The standard ML-estimated band gap of AgGaSe$_{4}$Sn is 1.4 eV.

The standard ML-estimated band gap of monoclinic Cl$_{2}$MnO$_{6}$ (P2$_{1}$, no. 4) is 3.4 eV.

The standard ML-estimated band gap of K$_{2}$Cu$_{0.15}$Cd$_{0.85}$Se$_{2}$O$_{6}$ is 3.3 eV.

The standard ML-estimated band gap of S$_{1.9}$Se$_{0.1}$Sn is 2.1 eV.